Estimates, from a fitted model

compound | ML-estimated fundamental gap [eV]
BaZrS0.5Se2.5, 1.33
K0.6Cs0.4InSe2, 2.53
Li4SnTe3, 1.28
Cu1.71Ag0.29ZnSnSe4, 1.00
BaZn2Ag2S4, 2.32
GaP0.89Sb0.11, 1.92
Sn0.28Te0.12Pb0.88Se0.72, 0.26
Cs3V2OSe11 [Cc], 1.24
Mn0.73Zn0.27Te, 2.04
monoclinic BeP2 [#14], 1.54
Sc2NiS4, 1.19
Bi2S2.1O0.9, 0.97
Ga0.95In0.05Se, 2.03
Li2HfO3, 5.85
Ca3ZnBr8, 5.74
RbEuCl3, 3.05
NaSc(SO3)2, 5.65
CdCuSeF, 1.85
Ag2Mo4O13, 2.85
Bi0.4Dy0.6VO4, 2.70
Ag0.2Na0.8LiCO3, 4.12
Li2KSb, 1.49
orthorhombic Mg0.4BeHg1.6Te3 [#36], 1.23
SrMn(TiO3)2, 2.13
K2Ba5Zr2Bi2S13, 1.77
Y3C6N11, 4.07
Te2.37Bi2Se0.63, 0.23
GdTe0.31S1.69, 1.66
PdGeO3, 2.65
Eu2ZnSi2S6O, 2.60
Li6Zr2S7, 2.47
MgIN, 3.30